lanthanum in P63/mmc, #194, Cu at infinite dilution by ML-r²SCAN => heat of solution from its element 0.4 eV
Sc2Ti2O7 in P43212, (201) surface by ML-r²SCAN+rVV10 => surface energy 1.3 J/m²
GdCu5(11-24) surface in P6/mmm, #191 by ML-r²SCAN => surface energy 1.5 J/m²
Ag2HgSiSe4 in I-42m, #121 by ML-r²SCAN => hole mass 0.8 m_e